compound & symmetry & system & theory & remark & result \\
\hline
SmTa4S8 & P63/mmc & (0001) surface & ML-r²SCAN & - & E_surf 0.8 J/m² \\
F12 Pt1 S4 Se8(411) & P2_1/c & - & ML-r²SCAN+D4 & - & E_surf 0.2 J/m² \\
K1 Nb2 O8 Sb1 & Pmn2_1 & - & ML-r²SCAN & - & hole effective mass mp* 5 m_0 \\
Ca2ScMgO & P4/mmm & (111) surface & ML-r²SCAN & - & E_surf 0.9 J/m² \\
Mn2Cd3In4Bi3Se18 & P-3 & - & ML-HSE & - & predicted bandgap energy 0.0 eV \\
Hf4 N15 Ti10(001) & P4/n & - & ML-GGA-PBEsol & - & work function Φ 2.8 eV \\
Si0.64Al0.23W0.13O0.845N0.78 glass & - & - & ML-r²SCAN+rVV10 & a learned potential made the glass & formation energy per atom -2.0 eV per atom \\
O4 Re1 Sr3 & I-42m & - & ML-r²SCAN & - & hole effective mass mp* 2.9 m_0 \\
Nd2SiO4Se & Pbcm & (010) surface, from the bulk band edges & ML-r²SCAN & 4f levels left out & ionization potential 5.4 eV \\
Cu4 Mg2 Se8 Ti1 Zr1 & P1 & - & ML-G0W0 with spin-orbit coupling & - & predicted bandgap energy 1.7 eV \\
amorphous Fe52P32B16 & - & - & ML-r²SCAN & a learned potential made the glass; the modulus is about 15% above a fully relaxed glass's & elastic modulus 162 GPa \\
Cs3 Ge3 Na1 Si1 & P-62m & - & ML-r²SCAN & - & bulk modulus B 15 GPa \\